Estimated by a model fitted to DFT

Q: What does estimated r²SCAN+rVV10 give for I4/mmm WSi2(001) on P-3m1 BaMg2As2(0001) (remark: this method failed a lab check: work of separation)?
A: The work of separation is 1.27 J/m2.

Task: estimate the estimated r²SCAN+rVV10 result for CuAu(001) on top of Ra(110).
Answer: work of separation 2.01 J/m2

Task: estimate the estimated r²SCAN+rVV10 result for HfSi(001) on top of Ca(110).
Answer: work of separation 1.67 J/m2

Task: estimate the estimated r²SCAN+rVV10 result for Co2FeAl(100) on top of LuMg(100).
Answer: work of separation 3.75 J/m2

Q: What does estimated r²SCAN+rVV10 give for PtSn2(110) on top of Ni3S2(01-12)?
A: The work of separation is 1.86 J/m2.

Q: What does estimated r²SCAN+rVV10 give for the MgB-terminated MgB2(10−14)–Ir(111) interface (remark: this method has passed no lab check, and failed one on pairs that react)?
A: The work of separation is 3.6 J/m2.

Q: What does estimated r²SCAN+rVV10 give for AlInP2(001) [zincblende (100)] on top of NaInS2(10-14)?
A: The work of separation is 0.81 J/m2.

Task: estimate the estimated r²SCAN+rVV10 result for BeSe(100) on top of ZnSiN2(010).
Answer: work of separation 2.15 J/m2